Output of a DFT surrogate (not first-principles results)

Crystal & Symmetry & System & Functional & Remark & Result \\
\hline
LiLaSi$_2$O$_6$ & C2/c & - & ML-r²SCAN+U & - & valence-band hole effective mass 4.9 m_0 \\
junction between In$_{0.0625}$Al$_{0.9375}$As$_{0.25}$Sb$_{0.75}$ and GaSb on GaSb(001) & - & - & ML-HSE06 + spin-orbit coupling & this method failed a lab check & conduction band offset E$_c$(GaSb) − E$_c$(In$_{0.0625}$Al$_{0.9375}$As$_{0.25}$Sb$_{0.75}$) -0.32 eV \\
Zn0.875Mg0.125S/Zn0.3125Cd0.6875S on AlP(110) & - & - & ML-HSE06 + spin-orbit coupling & this method failed a lab check & valence band offset E$_v$(Zn$_{0.875}$Mg$_{0.125}$S) − E$_v$(Zn$_{0.3125}$Cd$_{0.6875}$S) -0.27 eV \\
Fr$_2$LiLaI$_6$ (100) & Fm-3m & - & ML-r²SCAN+rVV10 & - & IP 5.94 eV \\
MgFe$_2$IrO$_6$ & F-43m & - & ML-r2SCAN meta-GGA & - & enthalpy of formation -1.60 eV per atom \\
C4H3BrClN3 & P21/c & - & ML-r²SCAN+rVV10 & - & estimated band-gap energy 3.38 eV \\
S$_2$Ga (001) & Pmma & - & ML-r2SCAN meta-GGA & - & γ$_{surf}$ 0.05 J/m² \\
interface between NbMnGe and F-terminated diamond(001) & - & - & ML-r²SCAN with HSE06 band edges & this method failed a lab check & Schottky barrier Φ$_n$ 1.05 eV \\
amorphous Mg59Ti30Si7Ta4 oxide & - & - & ML-r2SCAN meta-GGA & a learned potential made the glass & estimated electronic gap counting tail states 3.32 eV \\
P63/mmc Ti2InN(0001) on Fm-3m BaF2(111) & - & - & ML-r²SCAN+rVV10 with HSE06 band edges & this method failed a lab check & Schottky barrier Φ$_n$ 1.78 eV \\
CaLa$_{13}$Ga$_3$Ni$_6$ & P222$_1$ & - & ML-r2SCAN meta-GGA & - & enthalpy of formation -0.32 eV per atom \\
CsYZnS$_3$ & Cmcm & - & ML-r²SCAN+rVV10 & - & estimated band-gap energy 3.09 eV \\
rhombohedral Zn2MnWO6 & R3, no. 146 & - & ML-r²SCAN+U & - & B$_0$ 153 GPa \\
BaTe$_5$Pd$_5$Pt (0001) & P-6m2 & - & ML-r²SCAN+rVV10 & - & WF 2.86 eV \\
SnGeO (1-10) & P-1 & - & ML-RPBE & - & E$_{ad}$ of H using RPBE 0.05 eV \\
YInS$_2$ & P2$_1$/m & - & ML-r²SCAN+rVV10 & - & B$_0$ 48.0 GPa \\
KBa$_2$NbO$_4$(O$_2$) & Pnma & (001) slab & ML-r2SCAN meta-GGA & - & γ$_{surf}$ 0.43 J/m² \\
P63/mmc MnAs(10-10) on Fm-3m AgCl(100) & - & - & ML-r²SCAN+rVV10 & this method failed a lab check & W$_{sep}$ 0.72 J/m² \\
Fd-3m Ge(111) on P-1 In4Sn3O12(001) & - & - & ML-r²SCAN+rVV10 with HSE06 band edges & - & valence band offset E$_v$(Ge) − E$_v$(In$_4$Sn$_3$O$_{12}$) 3.11 eV \\
amorphous La57Si39Ti4 oxide & - & - & ML-r2SCAN meta-GGA & a learned potential made the glass & estimated electronic gap counting tail states 4.12 eV \\
amorphous Al-P-O (cation ratio Al:P = 60:40) & - & - & ML-r²SCAN with HSE06's shift & a learned potential made the glass; this method failed a lab check & estimated E$_g$ (Tauc) 6.78 eV \\
orthorhombic perovskite GdGaO$_3$(100)/trigonal Te(10-10) junction & - & - & ML-r²SCAN+rVV10 with HSE06 band edges & 4f levels left out & valence band offset E$_v$(GdGaO$_3$) − E$_v$(Te) -2.95 eV \\
Y3In4AgSn3Ir2Rh & P-62m & - & ML-r2SCAN meta-GGA & - & enthalpy of formation -0.63 eV per atom \\
amorphous Hf$_{33.2}$Ba$_{6.3}$O$_{35.7}$N$_{24.8}$ & - & - & ML-r²SCAN+rVV10 & a learned potential made the glass & formation energy per atom (E$_{form}$) -2.82 eV per atom \\